Estimates from a network trained on simulations for materials that may not exist.

Ti2NbC3 (Pnma) | ML-r2SCAN | plasmonic FOM (−Re ε/Im ε) at 633 nm: 0.0
tetragonal Ni4Pb (I4/m, no. 87) | ML-r2SCAN | plasmonic FOM (−Re ε/Im ε) at 633 nm: 0.5
tetragonal Pa3NbFe6Rh2 (I4mm, no. 107) | ML-r2SCAN | plasmonic FOM (−Re ε/Im ε) at 633 nm: 0.0
tetragonal Ba2PdSr3Sb4 (P-4m2, no. 115) | ML-r2SCAN | plasmonic FOM (−Re ε/Im ε) at 633 nm: 0.0
Tm3Al4CrNi3Au3 (P4/mmm) | ML-r2SCAN | plasmonic FOM (−Re ε/Im ε) at 633 nm: 0.2
orthorhombic Sr4MgSn6Pd8Rh (Cmm2, no. 35) | ML-r2SCAN | plasmonic FOM (−Re ε/Im ε) at 633 nm: 0.7
MgTi5N6 (C2/m) | ML-r2SCAN | plasmonic FOM (−Re ε/Im ε) at 633 nm: 1.4
Nb3Ga2Ge2Ru (P4/mmm) | ML-r2SCAN | plasmonic FOM (−Re ε/Im ε) at 633 nm: 0.0
tetragonal Ca2Rh3IrSi4 (P-4m2, no. 115) | ML-r2SCAN | plasmonic FOM (−Re ε/Im ε) at 633 nm: 0.3
CoSr2Al4 (P4/mmm) | ML-r2SCAN | plasmonic FOM (−Re ε/Im ε) at 633 nm: 0.0
tetragonal Mg4Mn3In (P4/mmm, no. 123) | ML-r2SCAN | plasmonic FOM (−Re ε/Im ε) at 633 nm: 0.7
monoclinic Cu5Ag2 (C2/m, no. 12) | ML-r2SCAN | plasmonic FOM (−Re ε/Im ε) at 633 nm: 2.2
Mg2Ta3Fe12Cu (P63/mmc) | ML-r2SCAN | plasmonic FOM (−Re ε/Im ε) at 633 nm: 0.1
rhombohedral Sm2SnSb (R-3m, no. 166) | ML-r2SCAN | plasmonic FOM (−Re ε/Im ε) at 633 nm: 0.0
PdSb (P63/mmc) | ML-r2SCAN | plasmonic FOM (−Re ε/Im ε) at 633 nm: 1.0
PrY3Zn2 (P4/mmm) | ML-r2SCAN | plasmonic FOM (−Re ε/Im ε) at 633 nm: 0.1
cubic Er6Gd23 (Fm-3m, no. 225) | ML-r2SCAN | plasmonic FOM (−Re ε/Im ε) at 633 nm: 0.1
tetragonal Ca4Cu8Ni12P13 (I4/mmm, no. 139) | ML-r2SCAN | plasmonic FOM (−Re ε/Im ε) at 633 nm: 0.1
orthorhombic Pd12Ga3Al (Pmmm, no. 47) | ML-r2SCAN | plasmonic FOM (−Re ε/Im ε) at 633 nm: 0.1
rhombohedral Y2MnNi3 (R-3m, no. 166) | ML-r2SCAN | plasmonic FOM (−Re ε/Im ε) at 633 nm: 0.2
tetragonal ZrPd2Ni4 (I4/mmm, no. 139) | ML-r2SCAN | plasmonic FOM (−Re ε/Im ε) at 633 nm: 0.2
tetragonal Mg4Pd5Sb (P4/mmm, no. 123) | ML-r2SCAN | plasmonic FOM (−Re ε/Im ε) at 633 nm: 0.9
Y3Pt4Fe4 (Immm) | ML-r2SCAN | plasmonic FOM (−Re ε/Im ε) at 633 nm: 0.1
tetragonal Pt4SnSi (P4/mmm, no. 123) | ML-r2SCAN | plasmonic FOM (−Re ε/Im ε) at 633 nm: 0.4
tetragonal MgCrRu2 (P4/mmm, no. 123) | ML-r2SCAN | plasmonic FOM (−Re ε/Im ε) at 633 nm: 0.1
tetragonal BaIn4Au (I4/mmm, no. 139) | ML-r2SCAN | plasmonic FOM (−Re ε/Im ε) at 633 nm: 0.6
Y3Er3Ti2Al2 (Fmm2) | ML-r2SCAN | plasmonic FOM (−Re ε/Im ε) at 633 nm: 0.2
orthorhombic Hf2Mg3Rh (Cmmm, no. 65) | ML-r2SCAN | plasmonic FOM (−Re ε/Im ε) at 633 nm: 0.2
tetragonal CaPtGe3 (I4mm, no. 107) | ML-r2SCAN | plasmonic FOM (−Re ε/Im ε) at 633 nm: 0.1
tetragonal LaPt2Mg2 (I4/mmm, no. 139) | ML-r2SCAN | plasmonic FOM (−Re ε/Im ε) at 633 nm: 0.4
Ti3Rh2Zn (P-3m1) | ML-r2SCAN | plasmonic FOM (−Re ε/Im ε) at 633 nm: 0.2
orthorhombic La4Zn2Co3Pt (Fmm2, no. 42) | ML-r2SCAN | plasmonic FOM (−Re ε/Im ε) at 633 nm: 0.2